# Approximate values from a learned model for possibly hypothetical materials (not calculations)

At the ML-DFT-r2SCAN level, Zn$_{5}$VC$_{4}$ (C2/m) shows a plasma frequency of 3.78 eV. According to ML-DFT-r2SCAN, La3Ge5 (P63/mmc) has a plasma frequency of 2.82 eV. At the ML-DFT-r2SCAN level, Ta6Ti8B15 (P1) shows a plasma frequency of 3.31 eV. At the ML-DFT-r2SCAN level, GaRuLa$_{4}$ (C2/c) shows a plasma frequency of 2.17 eV. According to ML-r²SCAN+rVV10, Ag$_{3}$PdBa$_{2}$Sb$_{4}$ (P$\bar{4}$m2) has a plasma frequency of 3.86 eV. According to ML-DFT-r2SCAN, Zn$_{5}$Ag$_{7}$Sn (Imm2) has a plasma frequency of 5.19 eV. According to ML-DFT-r2SCAN, Ti$_{8}$O$_{3}$N (P6$_{3}$mc) has a plasma frequency of 2.01 eV. According to ML-DFT-r2SCAN, Pd$_{5}$CuZn$_{2}$AlSc$_{5}$La$_{2}$ (Pbam) has a plasma frequency of 2.70 eV. At the ML-DFT-r2SCAN level, PtSi$_{2}$As$_{4}$ (R$\bar{3}$m) shows a plasma frequency of 2.22 eV. According to ML-DFT-r2SCAN, Zn$_{3}$Ho$_{2}$Ca$_{2}$Sr$_{3}$O$_{5}$ (P1) has a plasma frequency of 2.61 eV. At the ML-DFT-r2SCAN level, PdCa$_{2}$Si$_{2}$ (C2/m) shows a plasma frequency of 3.24 eV. At the ML-DFT-r2SCAN level, In$_{2}$YCa$_{2}$ (P4/mbm) shows a plasma frequency of 2.86 eV.